Estimates from a network trained on simulations for real and hypothetical materials (not simulated directly):

Al2 Ir1 (Fddd, orthorhombic), interchange of one Al atom and one Ir atom, charge: 0 by ML-r²SCAN => defect formation energy E_form of a closely spaced antisite pair 2.52 eV
Cu3 Ti1 Zn1 (Cmcm, orthorhombic), interchange of one Cu atom and one Ti atom, charge: 0 by ML-r²SCAN => defect formation energy E_form of a closely spaced antisite pair 1.03 eV
Al4SbAs3 (P-43m), As and Sb on each other's sites, charge: 0 by ML-r2SCAN+rVV10 => defect formation energy E_form of a closely spaced antisite pair -0.26 eV
Mg1 Mn2 Ti4 (R-3m, rhombohedral), interchange of one Mn atom and one Ti atom, charge: 0 by ML-r²SCAN => defect formation energy E_form of a closely spaced antisite pair 0.17 eV
Ga1 Ir1 (Pm-3m, cubic), interchange of one Ga atom and one Ir atom, charge: 0 by ML-r²SCAN => defect formation energy E_form of a closely spaced antisite pair 2.40 eV
Mo2 Ru1 Y6 (P-62m, hexagonal), interchange of one Ru atom and one Mo atom, charge: 0 by ML-r²SCAN => defect formation energy E_form of a closely spaced antisite pair 0.11 eV
cobalt monoselenide (CoSe) (Fm-3m, cubic), interchange of one Co atom and one Se atom, charge: 0 by ML-r2SCAN+rVV10 => defect formation energy E_form of a closely spaced antisite pair 5.42 eV
SiAs2 (Pbam), As and Si on each other's sites, charge: 0 by ML-r2SCAN+rVV10 => defect formation energy E_form of a closely spaced antisite pair 1.30 eV
Mo3 O11 Pr3 (Pn-3, cubic), interchange of one Pr atom and one Mo atom, charge: 0 by ML-r²SCAN => defect formation energy E_form of a closely spaced antisite pair 3.41 eV
Ag1 Co3 (Pm-3m, cubic), interchange of one Ag atom and one Co atom, charge: 0 by ML-r²SCAN => defect formation energy E_form of a closely spaced antisite pair -0.02 eV
Ge1 Ir1 O4 (Cmmm, orthorhombic), interchange of one Ge atom and one Ir atom, charge: 0 by ML-r²SCAN => defect formation energy E_form of a closely spaced antisite pair 0.21 eV
K3NaZnP14 (P1), Na and Zn on each other's sites, charge: 0 by ML-r²SCAN => defect formation energy E_form of a closely spaced antisite pair 0.87 eV
Ga1 Ni1 (Pm-3m, cubic), interchange of one Ga atom and one Ni atom, charge: 0 by ML-r²SCAN => defect formation energy E_form of a closely spaced antisite pair 1.59 eV
Sr2Ge (Pnma), Ge and Sr on each other's sites, charge: 0 by ML-r²SCAN => defect formation energy E_form of a closely spaced antisite pair 4.68 eV
Rh1 W1 (P4/mmm, tetragonal), interchange of one W atom and one Rh atom, charge: 0 by ML-r²SCAN => defect formation energy E_form of a closely spaced antisite pair 1.42 eV
Ca2MgPd2 (Immm), Ca and Mg on each other's sites, charge: 0 by ML-r²SCAN => defect formation energy E_form of a closely spaced antisite pair 0.96 eV
O12 Pu6 U1 (R-3, rhombohedral), interchange of one U atom and one Pu atom, charge: 0 by ML-r²SCAN => defect formation energy E_form of a closely spaced antisite pair 0.34 eV
Mo3IrO7 (P-1), Mo and Ir on each other's sites, charge: 0 by ML-r²SCAN => defect formation energy E_form of a closely spaced antisite pair 0.46 eV
O8 Sr1 Ti1 V2 (P-3m1, trigonal), interchange of one Ti atom and one V atom, charge: 0 by ML-r²SCAN => defect formation energy E_form of a closely spaced antisite pair 1.74 eV
C3 N1 Nb4 (Pm-3m, cubic), interchange of one C atom and one N atom, charge: 0 by ML-r²SCAN => defect formation energy E_form of a closely spaced antisite pair -0.20 eV
B6 Ba6 O18 Ra1 Zr1 (R-3, rhombohedral), interchange of one Ra atom and one Ba atom, charge: 0 by ML-r²SCAN => defect formation energy E_form of a closely spaced antisite pair 0.17 eV
Li4Th2As3P (P-3m1), Th and Li on each other's sites, charge: 0 by ML-r2SCAN+rVV10 => defect formation energy E_form of a closely spaced antisite pair 2.57 eV
N8 Ta6 Tc1 W1 (R3m, rhombohedral), interchange of one W atom and one Ta atom, charge: 0 by ML-r²SCAN => defect formation energy E_form of a closely spaced antisite pair -0.50 eV
S1 Sn1 Te1 (P1, triclinic), interchange of one S atom and one Te atom, charge: 0 by ML-r2SCAN+rVV10 => defect formation energy E_form of a closely spaced antisite pair -0.10 eV
Al3 Ba3 O9 Tl1 (Fddd, orthorhombic), interchange of one Ba atom and one Tl atom, charge: 0 by ML-r²SCAN => defect formation energy E_form of a closely spaced antisite pair 2.12 eV
MgCd4Se5 (R3m), Cd and Mg on each other's sites, charge: 0 by ML-r2SCAN+rVV10 => defect formation energy E_form of a closely spaced antisite pair -0.07 eV
Lu2 O6 Se1 (P321, trigonal), interchange of one Lu atom and one Se atom, charge: 0 by ML-r²SCAN => defect formation energy E_form of a closely spaced antisite pair 3.73 eV
As1 Au1 (P2₁3, cubic), interchange of one Au atom and one As atom, charge: 0 by ML-r²SCAN => defect formation energy E_form of a closely spaced antisite pair 1.24 eV
TlCr(PO4)2 (R-3), Tl and Cr on each other's sites, charge: 0 by ML-r2SCAN+U => defect formation energy E_form of a closely spaced antisite pair 2.35 eV
F7 Na2 Ni1 Sc1 (C2/c, monoclinic), interchange of one Ni atom and one Sc atom, charge: 0 by ML-r²SCAN => defect formation energy E_form of a closely spaced antisite pair 0.63 eV
Al1 Mn1 O6 Te1 (P-1, triclinic), interchange of one Al atom and one Te atom, charge: 0 by ML-r²SCAN => defect formation energy E_form of a closely spaced antisite pair 1.37 eV
W5Mn4Zn (P4/mmm), Zn and Mn on each other's sites, charge: 0 by ML-r²SCAN => defect formation energy E_form of a closely spaced antisite pair 0.13 eV